However they are worded, all statements below give machine-learned estimates of the named method's results, not calculations or measurements. Some random noise has been added.

The ML-predicted r2SCAN number for the film-substrate work of separation (including relaxation, with the impurity remaining on the surface where it is more stable) of the Sb(0001)/MnP-type NiGe(011) interface with 11.9 atoms of Mg per square nanometre (remark: not checked against measurements) is about 1.1 J/m2.
At the ML-predicted HSE06 level, the pair dissociation energy (energy needed to split the neutral pair into isolated neutral defects) for the nearest-neighbour pair of an extra Cl atom between lattice sites and the N_O substitutional defect in rutile TiO2 is 1.8 eV.
What does ML-predicted r2SCAN give for the work of separation after relaxation of Na(110) on fluorite-type SrF2(111) with 12.5 S atoms per square nanometre between them (remark: not checked against measurements)? 0.5 J/m2.
At the ML-predicted r2SCAN level, the best-site segregation energy for the ScPd2Ga (relaxed from COD 1523491)/Si(001) interface with C on a host lattice site (remark: an idealized interface) is -0.7 eV.
The ML-predicted r2SCAN result for the segregation energy (dopant energy at the best interface site minus that inside the semiconductor) of substitutional Sb in the interfacial region of Zn/Ge(001) (remark: an idealized interface) is about -1.0 eV.
In this work, the neutral-state binding energy for substitutional Te on the Se site adjacent to the B_Zn substitutional defect in ZnSe at the ML-predicted HSE06 level is 0.7 eV.
According to ML-predicted r2SCAN, the relaxed work of separation for Nb(110) in contact with Ta-ended CuAl2-type Ta2B(001) across an interface containing B at a coverage of 1/3 ML (remark: not checked against measurements) equals 4.65 J/m2.
Note on the W(110)/LaAlO3(11-20) (rhombohedral perovskite structure) interface after the addition of Cl at a dose of 9.9e14 cm^-2 (remark: not checked against measurements): separation energy per unit area (after relaxation, impurity kept on the side that minimizes the energy) with ML-predicted r2SCAN is about 0.2 J/m2.
For one Ru atom in an interstitial position at the junction of Mo and Si(001) (remark: an idealized interface), the segregation energy (negative when the best interface site is more stable than a site inside the semiconductor) at the ML-predicted r2SCAN level of theory is -1.9 eV.
For H at an interstitial site and substitutional Si side by side in Ge, the pair binding energy (neutral charge states, negative if unbound) expected from ML-predicted HSE06 is 0.34 eV.
Our ML-predicted r2SCAN estimate of the relaxed separation work for the Pt(111)/Al2O3(0001) (corundum structure) junction incorporating S at 12.8 atoms per nm² (remark: not checked against measurements) is 0.07 J/m².
When Nb at an interstitial site in the first coordination shell of substitutional Hf on the Si site in SiGe is treated with ML-predicted HSE06, the binding energy (energy released when two neutral defects form a neutral pair) is about 1.3 eV.
When interstitial Li at the junction of ErAu (relaxed from COD 1510124) and SiGe(110) (remark: an idealized interface) is treated with ML-predicted r2SCAN, the interface segregation energy (referenced to the dopant inside the semiconductor, negative if the best interface site attracts it) is -0.99 eV.
With ML-predicted HSE06, the pair stabilization energy (energy saved by combining two neutral defects into a neutral complex) for the 1NN complex of the Cu adatom with an extra Co atom on the monolayer in monolayer MoTe2 is about 0.47 eV.
The relaxed separation work (lower of the values for leaving the impurity on the film or on the substrate) for Ta(110) on TiAl-ended antiperovskite-type Ti3AlN(001) with 7.4 atoms of B per square nanometre where the two meet (remark: not checked against measurements), according to ML-predicted r2SCAN, is 4.6 J/m2.
The ML-predicted HSE06 prediction for the neutral-pair binding energy (positive when the pair is more stable than its separate neutral parts) of the nearest-neighbour pair of Cu at an interstitial site and Ru substituting for Ge in SiGe is 2.0 eV.
Within ML-predicted HSE06, the association energy (energy released on pairing, with all species neutral) for B at an interstitial site and an interstitial Zr atom on neighbouring sites in SiGe, ordered as zinc blende (the real alloy is random) comes to 1.9 eV.
For the Mg2Sn2V cluster in germanium, the vacancy-dopant cluster binding energy (amount by which the neutral cluster lies below all its isolated neutral parts) expected from ML-predicted HSE06 is 3.77 eV.
